| Crystal | Space group | Theory | Slope of Eg versus pressure [meV/GPa] |
|---|---|---|---|
| Li5BiS4 | Immm | ML-r2SCAN | -19 |
| ScAuLa2S6 | P2_1/c | ML-r2SCAN | 4 |